A fitted model's guesses for materials that may not exist.

According to ML-r2SCAN, an Y5Sn3 contact to diamond(110) has an interfacial energy per unit area (γ_int) of 3.73 J m-2.
At the ML-r2SCAN level, a Pd3Sn contact to CdZnTe2(110) shows an interfacial energy per unit area (γ_int) of 0.71 J m-2.
According to ML-r2SCAN, a TiN contact to AlAs(001) has an interfacial energy per unit area (γ_int) of 1.70 J m-2.
At the ML-r2SCAN level, an YGa contact to ZnTe(110) shows an interfacial energy per unit area (γ_int) of -0.62 J m-2.
According to ML-r2SCAN, TaNi3 on Si(001), with segregated Se has an interfacial energy per unit area (γ_int) of 0.42 J m-2.
At the ML-r2SCAN level, a Rh2Si contact to GaN(0001) shows an interfacial energy per unit area (γ_int) of 1.77 J m-2.
At the ML-r2SCAN level, a TaMoN contact to InGaP2(110) shows an interfacial energy per unit area (γ_int) of 0.52 J m-2.
According to ML-r2SCAN, a Hf3Rh5 contact to diamond(100) has an interfacial energy per unit area (γ_int) of 4.12 J m-2.
At the ML-r2SCAN level, a MoN contact to Ga2AsSb(001) shows an interfacial energy per unit area (γ_int) of -2.35 J m-2.
At the ML-r2SCAN level, a PdTe contact to Ge(110) shows an interfacial energy per unit area (γ_int) of 0.46 J m-2.
According to ML-r2SCAN, a ScIn3 contact to AlGaAs2(110) has an interfacial energy per unit area (γ_int) of 0.40 J m-2.
At the ML-r2SCAN level, a NbCr2 contact to AlGaN2(10-10) shows an interfacial energy per unit area (γ_int) of 1.40 J m-2.
According to ML-r2SCAN, a ScCu contact to ZnO(000-1) has an interfacial energy per unit area (γ_int) of -5.26 J m-2.
According to ML-r2SCAN, a NiP3 contact to Ge(111) has an interfacial energy per unit area (γ_int) of 0.67 J m-2.
According to ML-r2SCAN, a HfZn2 contact to AlSb(001) has an interfacial energy per unit area (γ_int) of 0.73 J m-2.
At the ML-r2SCAN level, a Ti2Pd3 contact to CdSe(10-10) shows an interfacial energy per unit area (γ_int) of 0.25 J m-2.
According to ML-r2SCAN, a MgCu2 contact to Ge(100) has an interfacial energy per unit area (γ_int) of 0.60 J m-2.
According to ML-r2SCAN, a CuSe2 contact to AlGaSb2(001) has an interfacial energy per unit area (γ_int) of -0.28 J m-2.
According to ML-r2SCAN, a RhAs contact to CdSe(000-1) has an interfacial energy per unit area (γ_int) of 0.83 J m-2.
At the ML-r2SCAN level, Pd3P on CdS(10-10) shows an interfacial energy per unit area (γ_int) of 0.83 J m-2.
According to ML-r2SCAN, an Ir2Si contact to InP(110) has an interfacial energy per unit area (γ_int) of 0.81 J m-2.
At the ML-r2SCAN level, a ScPd2Ga contact to Si(111), with O segregated at the interface shows an interfacial energy per unit area (γ_int) of -1.01 J m-2.
At the ML-r2SCAN level, a HfGe2 contact to diamond(110) shows an interfacial energy per unit area (γ_int) of 3.31 J m-2.
According to ML-r2SCAN, La2Sn5 on CdSe(0001) has an interfacial energy per unit area (γ_int) of -0.90 J m-2.